Crystal; Symmetry; Case; Method; Remark; Result
ZrCu6Au; R3; -; ML-r²SCAN; -; room-temperature resistivity 25.2 uOhm cm
P₅₆Ge₃₈As₆ glass; -; -; ML-r²SCAN+rVV10; a learned potential made the glass; energy of formation from the elements 0.02 eV/atom
As₆Ni₇Sc₂Y₂; P4̄2m, no. 111; -; ML-r²SCAN; -; Drude plasma frequency 2.42 eV
Se₄TeTi; C2/m, no. 12; -; ML-r²SCAN+rVV10; -; mh 0.220 m0
MnCoP; P-62m; (11-21) surface; ML-RPBE; -; N adsorption energy (RPBE) -0.32 eV
KIrSe2; Fd-3m; (100) surface; ML-r²SCAN+rVV10; -; VBM depth below vacuum 3.72 eV
SrGa2Ge2; Pnma; -; ML-r²SCAN; without LO-TO splitting; highest phonon wavenumber at q = 0 (without LO–TO splitting) 250 cm-1
Na₄O₈Pt₃(0001); R3̄m, no. 166; from the bulk band edges; ML-HSE; -; VBM depth below vacuum 2.74 eV
Zr21Nb3Si14Ag2; C2; -; ML-r²SCAN; -; shear elastic modulus 83 GPa
GaLi₂O₈RhTi₂(001); P2₁2₁2₁, no. 19; -; an ML model of the study of adsorption in HSE06+D4 (starting from r²SCAN's structures); -; HSE06-D4 adsorption energy of NH₃ -1.77 eV
As₄₇S₃₈Ge₉Te₆ glass; -; -; ML-r²SCAN+D3; a learned potential made the glass; form. energy -0.03 eV/atom
amorphous Si36Mg32Al32 oxide; -; -; ML-HSE; a learned potential made the glass; estimated bandgap with tail states 5.31 eV
MgInGaO4; P2/m; (201) surface; ML-r²SCAN; -; VBM depth below vacuum 6.41 eV
In₂SSe₂(152); Imm2, no. 44; from the bulk band edges; ML-r²SCAN+rVV10; -; VBM depth below vacuum 6.35 eV
amorphous Ir66Si23La11 oxynitride with 35% N; -; -; ML-HSE; a learned potential made the glass; estimated bandgap with tail states 3.05 eV
Nb₂O₅-doped TeO₂ glass (14.3 mol% Nb₂O₅); -; -; ML-r²SCAN+rVV10; a learned potential made the glass; Young's modulus 52.5 GPa